Output of a DFT surrogate for possibly hypothetical materials

We ran ML-r²SCAN+rVV10 with HSE06 band edges on the Sc4C3(110) [I-43d]/GaSb(110) [F-43m] heterointerface and found that its valence offset (film less substrate) is 0.37 eV.

We ran ML-r²SCAN+rVV10 with HSE06 band edges on the K2Se3(010) [Cmc2_1]/CaMg2Bi2(0001) [P-3m1] heterointerface, fit 2 and found that its valence offset (film less substrate) is -1.88 eV.

When the La2Sn2O7(100) [Fd-3m]/CdSe(11-20) [P6_3mc] heterointerface is calculated with ML-r²SCAN+rVV10 with HSE06 band edges, the valence offset (film less substrate) is -1.34 eV.

We ran ML-r²SCAN+rVV10 with HSE06 band edges on the 4H SiC(11-20)/InN(10-10) [P6_3mc] heterointerface and found that its valence offset (film less substrate) is 0.12 eV.